According to ML-r²SCAN with HSE06 band edges, TiSe on ZnS(001) (remark: this method failed a lab check) has a Schottky barrier to the conduction band of 1.2 eV.
According to ML-r²SCAN with HSE06 band edges, RhSn2 on Ga2AsP(001) (remark: this method failed a lab check) has a Schottky barrier to the conduction band of 1.2 eV.
At the ML-r²SCAN with HSE06 band edges level, SiGe(001) contacted by PtSn2 (remark: this method failed a lab check) shows a Schottky barrier to the conduction band of 0.8 eV.
At the ML-r²SCAN with HSE06 band edges level, InAlP2(110) contacted by MgB2 (remark: this method failed a lab check) shows a Schottky barrier to the conduction band of 0.9 eV.
At the ML-r²SCAN with HSE06 band edges level, 6H-SiC(0001) contacted by Au2Pb (remark: this method failed a lab check) shows a Schottky barrier to the conduction band of 1.3 eV.
At the ML-r²SCAN with HSE06 band edges level, 3C-SiC(110) contacted by Cr (remark: this method failed a lab check) shows a Schottky barrier to the conduction band of 0.4 eV.
At the ML-r²SCAN with HSE06 band edges level, GaN(10-10) contacted by VSi2 (remark: this method failed a lab check) shows a Schottky barrier to the conduction band of 0.7 eV.
According to ML-r²SCAN with HSE06 band edges, β-Ga2O3(100) contacted by La3In (remark: this method failed a lab check) has a Schottky barrier to the conduction band of 0.1 eV.
According to ML-r²SCAN with HSE06 band edges, In2AsP(001) contacted by PdSn4 (remark: this method failed a lab check) has a Schottky barrier to the conduction band of 0.0 eV.
At the ML-r²SCAN with HSE06 band edges level, c-BN(001) contacted by AuIn2 (remark: this method failed a lab check) shows a Schottky barrier to the conduction band of 3.1 eV.
At the ML-r²SCAN with HSE06 band edges level, diamond(111) contacted by HfSi2 (remark: this method failed a lab check) shows a Schottky barrier to the conduction band of 4.0 eV.
At the ML-r²SCAN with HSE06 band edges level, ZnO(0001) contacted by BePd (remark: this method failed a lab check) shows a Schottky barrier to the conduction band of -0.7 eV.
According to ML-r²SCAN with HSE06 band edges, GaN(10-10) contacted by Fe3Pt (remark: this method failed a lab check) has a Schottky barrier to the conduction band of 1.2 eV.
According to ML-r²SCAN with HSE06 band edges, Si(111) contacted by Hf2Cu, with interfacial Mg (remark: this method failed a lab check) has a Schottky barrier to the conduction band of 0.3 eV.
According to ML-r²SCAN with HSE06 band edges, AlN(000-1) contacted by Nb2AlC (remark: this method failed a lab check) has a Schottky barrier to the conduction band of 2.7 eV.
According to ML-r²SCAN with HSE06 band edges, TaAl3 on α-Ga2O3(0001) (remark: this method failed a lab check) has a Schottky barrier to the conduction band of -0.1 eV.
At the ML-r²SCAN with HSE06 band edges level, TaB2 on GaN(10-10) (remark: this method failed a lab check) shows a Schottky barrier to the conduction band of 0.6 eV.
According to ML-r²SCAN with HSE06 band edges, AlGaN2(0001) contacted by VN (remark: this method failed a lab check) has a Schottky barrier to the conduction band of 1.9 eV.
At the ML-r²SCAN with HSE06 band edges level, AlN(0001) contacted by Ca5Sb3 (remark: this method failed a lab check) shows a Schottky barrier to the conduction band of 1.7 eV.
According to ML-r²SCAN with HSE06 band edges, Ti2AlC on α-Ga2O3(11-20) (remark: this method failed a lab check) has a Schottky barrier to the conduction band of 0.1 eV.
According to ML-r²SCAN with HSE06 band edges, Ge(110) contacted by LaH2 (remark: this method failed a lab check) has a Schottky barrier to the conduction band of 0.5 eV.
At the ML-r²SCAN with HSE06 band edges level, ZnSe(110) contacted by ScGa (remark: this method failed a lab check) shows a Schottky barrier to the conduction band of 0.4 eV.
At the ML-r²SCAN with HSE06 band edges level, Si(110) contacted by CaAg, with interfacial Mg (remark: this method failed a lab check) shows a Schottky barrier to the conduction band of 0.5 eV.
At the ML-r²SCAN with HSE06 band edges level, CdTe(001) contacted by ScPd3 (remark: this method failed a lab check) shows a Schottky barrier to the conduction band of 0.3 eV.
At the ML-r²SCAN with HSE06 band edges level, AlGaN2(0001) contacted by HfH2 (remark: this method failed a lab check) shows a Schottky barrier to the conduction band of 1.2 eV.
According to ML-r²SCAN with HSE06 band edges, Cu3Se2 on F-terminated diamond(111) (remark: this method failed a lab check) has a Schottky barrier to the conduction band of 1.2 eV.
At the ML-r²SCAN with HSE06 band edges level, 4H-SiC(0001) contacted by RhSi (remark: this method failed a lab check) shows a Schottky barrier to the conduction band of 1.6 eV.
At the ML-r²SCAN with HSE06 band edges level, 6H-SiC(000-1) contacted by TaSi2 (remark: this method failed a lab check) shows a Schottky barrier to the conduction band of 1.2 eV.
At the ML-r²SCAN with HSE06 band edges level, AlSb(001) contacted by VGe2 (remark: this method failed a lab check) shows a Schottky barrier to the conduction band of 1.0 eV.
According to ML-r²SCAN with HSE06 band edges, 6H-SiC(000-1) contacted by MnNi3 (remark: this method failed a lab check) has a Schottky barrier to the conduction band of 1.0 eV.
According to ML-r²SCAN with HSE06 band edges, Si(001) contacted by Be2Fe (remark: this method failed a lab check) has a Schottky barrier to the conduction band of 0.5 eV.
At the ML-r²SCAN with HSE06 band edges level, AlGaSb2(001) contacted by ZrPt3 (remark: this method failed a lab check) shows a Schottky barrier to the conduction band of 0.5 eV.